Estimated by a model fitted to DFT

estimated HSE06 gives a complex of hafnium-site lithium and an iron interstitial defect in ferroelectric orthorhombic HfO2 an association energy for neutral pair from neutral constituents (energy cost of separating the pair) of 7.06 eV.
estimated r2SCAN gives Mo migration by the interstitial mechanism in SiC (space group P63mc) (4H, charge +4) a migration barrier of 2.54 eV.
ML-estimated HSE06 gives a complex of zirconium-site tantalum and zirconium-site titanium in monoclinic ZrO2 (remark: shallow levels aren't counted) a (−1/−2) defect level above the top of the valence band of 5.14 eV.